# Learned estimates of DFT results (not calculations)

We ran ML-HSE on TaLa3O7 (#63) and found that its optical index n is 2.05.
We ran ML-r²SCAN and r²SCAN+rVV10 on monoclinic thallium monosulfide (#15) and found that its optical index n is 3.05.
When Ni5P2W2O16 (P-1) is calculated with ML-r²SCAN, the optical index n is 2.02.
When MnCa2O3 (#164) is calculated with ML-r²SCAN+U and HSE06, the optical index n is 1.92.
When Li2Co3P4O14 (#2) is calculated with ML-HSE, the optical index n is 1.666.
When GaH33C17N4 (#36) is calculated with ML-r²SCAN+rVV10 and HSE06, the optical index n is 1.608.
We ran ML-HSE06, on the structure from r²SCAN+U, of the electrons alone, at long wavelengths on chromium orthovanadate (CrVO4) (#74) and found that its optical index n is 2.37.
When PtMnZr2O8 (#88) is calculated with ML-r²SCAN, of the electrons alone, at long wavelengths, the optical index n is 2.74.
When Al2Ca2S5 (#164) is calculated with ML-r²SCAN and r²SCAN+rVV10, the optical index n is 2.13.
When ordered Cs0.75K0.25GaTe2 (#123) is calculated with ML-r²SCANh, of the electrons alone, at long wavelengths, the optical index n is 2.42.
When Y2ZnO4 (#227) is calculated with ML-r²SCAN, the optical index n is 1.98.
When V2Pd3Se8 (#164) is calculated with ML-r²SCAN and r²SCAN+rVV10, the optical index n is 3.24.